| Crystal | Space group | Method | Magnetic polarization J [T] |
|---|---|---|---|
| monoclinic CrOs₁₁Ge₂₄ | P2/m | ML-r²SCAN | 0.00 |
| orthorhombic Li₂Fe₃O₃ | Cmcm | ML-r²SCAN | 0.00 |